Estimated by a model fitted to DFT

ML-HSE06 run on baddeleyite-type HfO2, complex of Ba replacing a Hf atom and an extra, interstitial Ni atom (remark: shallow levels aren't counted) finished: E_C − ε(+3/+2) = 5.04 eV
ML-HSE06 run on 4H-SiC, single F atom replacing C adjacent to an interstitial Fe atom finished: energy released by the reaction F_C(+2) + Fe_i(+1) → F_C–Fe_i(+3) = 0.22 eV
ML-estimated HSE06 run on wurtzite ZnO, N_O-Sc_Zn pair finished: binding energy associated with N_O(0) + Sc_Zn(+1) → N_O–Sc_Zn(+1) = 0.07 eV
ML-HSE06 run on α-Al2O3 in R-3c, Ti occupying one Al site directly beside Sn occupying one Al site finished: fixed-charge binding energy (q = +1) = 0.09 eV
ML-r2SCAN run on ZrO2, interstitial Au atom in charge state +1, tetragonal finished: hopping barrier for long-range diffusion = 1.5 eV
ML-predicted HSE06 run on HfZrO4 in Pc, Ar interstitial in charge state 0, ordered ferroelectric finished: rate-limiting migration barrier = 1.53 eV
ML-r2SCAN run on Si in Fd-3m, interstitial Cr diffusion, diamond-cubic, charge +2 finished: migration barrier = 0.87 eV
ML-predicted HSE06 run on α-quartz SiO2, nearest-neighbour configuration of Re at a site normally held by Si and substitutional C on the O site (remark: shallow levels aren't counted) finished: ε(+1/0) referenced to the valence band edge = 3.99 eV